Machine-learning estimates for materials that may not exist (not calculations)

1. PaVO5 [C2/c]: ML-r2SCAN+rVV10 energy separation between the two lowest conduction bands 0.04 eV
2. Na2HgGe2S6 [Cc, #9]: ML-DFT-r2SCAN energy separation between the two lowest conduction bands 0.42 eV
3. Si19H15FO2 [R3, #146]: ML-r2SCAN+rVV10 energy separation between the two lowest conduction bands 0.06 eV
4. BaBiScO4 [P21/m, #11]: ML-DFT-r2SCAN energy separation between the two lowest conduction bands 0.36 eV
5. C8H8Cl2B4Pd [P42/m]: ML-r2SCAN+rVV10 energy separation between the two lowest conduction bands 0.02 eV
6. La3Ta2N5Te2 [I4/mmm, #139]: ML-DFT-r2SCAN energy separation between the two lowest conduction bands 0.12 eV
7. C6H8BeIO3P [C2/c, #15]: ML-r2SCAN+rVV10 energy separation between the two lowest conduction bands 0.03 eV
8. Cs2CeBr2Cl4 [I4/mmm, #139]: ML-r2SCAN+rVV10 energy separation between the two lowest conduction bands 0.06 eV
9. Ti2(CN2)N2 [Immm]: ML-r2SCAN+rVV10 energy separation between the two lowest conduction bands 0.40 eV
10. Ag2Sc2HfSe6 [P-31m, #162]: ML-DFT-r2SCAN energy separation between the two lowest conduction bands 0.26 eV
11. La2BiTaO7 [Imma]: ML-DFT-r2SCAN energy separation between the two lowest conduction bands 0.25 eV
12. P3H4C4N [Pm]: ML-r2SCAN+rVV10 energy separation between the two lowest conduction bands 0.19 eV
13. FrRb2As [Fm-3m, #225]: ML-r2SCAN+rVV10 energy separation between the two lowest conduction bands 1.31 eV
14. Cu2WS4 (copper tungsten sulfide) [I-42m, #121]: ML-DFT-r2SCAN energy separation between the two lowest conduction bands 0.18 eV
15. C8H10Br4O4 [P-1, #2]: ML-r2SCAN+rVV10 energy separation between the two lowest conduction bands 0.09 eV
16. CsB(NH2)4 [Cmc21]: ML-DFT-r2SCAN energy separation between the two lowest conduction bands 0.82 eV